LiSnPS in Pca2_1, #29 was studied in ML-r2SCAN + spin-orbit coupling, where its conduction spin splitting equals 0.0 meV.